Machine-learning estimates, not calculations

compound	theory	remark	result
film of tetragonal MoO2(101) on ZrIr3(111)	ML-estimated r2SCAN+rVV10	-	work of interfacial separation 3.16 J/m²
I4/mcm Co2B(101) on P6/mmm LaZn5(10-10)	ML-estimated r2SCAN+rVV10	-	work of interfacial separation 3.44 J/m²
CuAu(101) on SiO2(101) (α-cristobalite structure)	ML-estimated r2SCAN+rVV10	this method failed a lab check: a work of adhesion's change between two substrates	work of separation (WoS) 0.4 J/m²
Zr(0001) deposited on Mo-terminated Mo3Si(001)	ML-estimated r2SCAN+rVV10	this method has passed no lab check, and failed one on pairs that react	work of separation (WoS) 4.1 J/m²